Crystal & Space group & Case & Functional & Remark & Result \\
\hline
Mg5Pd6Bi & Cmmm & neutral V_Pd center, under palladium-rich conditions & ML-r2SCAN & - & formation energy 0.9 eV \\
Zr2Nb & Amm2 & - & ML-r2SCAN & without LO-TO splitting & highest zone-center phonon frequency 189 cm-1 \\
amorphous Mo oxide & - & - & ML-r2SCAN & a learned potential made the glass & static dielectric constant 14 \\
monolayer GaS on Os(0001) & - & - & ML-r2SCAN+rVV10 with HSE06 band edges & this method failed a lab check & electron barrier 0.8 eV \\
TiN(001) on Sn-terminated CaSnO3(010) (orthorhombic perovskite structure) & - & - & ML-r2SCAN+rVV10 & this method failed a lab check & work of separation 2.5 J/m² \\
SbTe3 & P4/mmm & - & ML-r2SCAN & - & formation energy 0.0 eV/atom \\
MgNbWO6 & P21212 & (010) surface & ML-r2SCAN+U & - & ionization energy 5.0 eV \\
FrHg5Au3Cl14 & P1 & - & ML-r2SCAN+rVV10 & - & mean electron effective mass 0.8 m_e \\
Ta2Nb3Cr3Ga4O24 & Cmm2 & - & ML-HSE06 & - & estimated band gap 1.1 eV \\
interface between TixSi1−xO2 (x = 0.7) and GaN & - & - & ML-r2SCAN with hybrid band edges & a learned potential made the glass; this method failed a lab check & electron barrier 1.2 eV \\
melt-quenched amorphous Al0.79Ti0.21O1.6 & - & - & ML-r2SCAN+rVV10 & a learned potential made the glass & Young's modulus 156 GPa \\
CuC6O4N6H4 (12-1) & P21/c & - & ML-r2SCAN+rVV10 & - & surface energy 0.2 J/m2 \\
NaHg2I5 & Cmcm & - & ML-r2SCAN & - & shear modulus 4.0 GPa \\
Na3Ca3In2SbAs4 & I-42d & - & ML-r2SCAN+rVV10 & - & hole mass 0.5 m_e \\
La5ZrGa3 & P63/m & - & ML-r2SCAN & - & bulk modulus 44 GPa \\
InAs/InxAl1−xSb (x = 0.625) heterojunction on AlSb(110) & - & - & ML-HSE06 + spin-orbit coupling & this method failed a lab check & hole barrier from the first layer into the second -0.6 eV \\